# Properties predicted by machine learning

crystal; functional; remark; Young's modulus of elasticity [GPa]
amorphous Zr42Ti39Nb19 oxide; ML-r2SCAN+rVV10; a learned potential made the glass; 120
amorphous Ge0.84Ti0.16O2; ML-r2SCAN+rVV10; a learned potential made the glass; 45.8
amorphous Hf0.96Si0.04O2; ML-r2SCAN+rVV10; a learned potential made the glass; 149
amorphous SiO2-Nb2O5-La2O3 (21 mol% Nb2O5 and 18.9 mol% La2O3, balance SiO2); ML-r2SCAN+rVV10; a learned potential made the glass; 69